Task: estimate the ML-HSE06 + SOC result for Hg0.0625Mg0.9375S/In0.1875Al0.5625Ga0.25As on GaAs(001) (remark: this method failed a lab check).
Answer: hole barrier from the first layer into the second -2.08 eV

Q: What does ML-r2SCAN+rVV10 with HSE06 band edges give for Zn(0001) on BiOCl(001) (matlockite structure)?
A: The electron barrier is -0.02 eV.

Task: estimate the ML-r2SCAN with HSE06 band edges result for a Zr<sub>5</sub>Ge<sub>3</sub>/ZnSe(110) Schottky contact (remark: this method failed a lab check).
Answer: electron barrier 0.54 eV

Task: estimate the ML-r2SCAN+rVV10 with HSE06 band edges result for a film of CaF<sub>2</sub>(111) on cubic C(100).
Answer: valence offset (film less substrate) -3.48 eV

Task: estimate the ML-r²SCAN result for the (101) surface of Sr3Cu2Fe2O5S2 (I4/mmm) (from the bulk band edges).
Answer: ionization potential 3.64 eV

Task: estimate the ML-r2SCANh result for rhombohedral CaAuTiNbO<sub>6</sub> (R3).
Answer: static dielectric constant 51.8

Task: estimate the ML-r2SCAN with hybrid band edges result for Si<sub>0.7</sub>Y<sub>0.3</sub>O<sub>1.59</sub>N<sub>0.18</sub> on GaAs (remark: a learned potential made the glass; this method failed a lab check).
Answer: electron barrier 2.97 eV

Q: What does ML-r2SCAN+rVV10 give for the Al(111)/aluminium diboride-type YB<sub>2</sub>(10−11) interface (remark: this method failed a lab check)?
A: The work of separation is 2.23 J/m².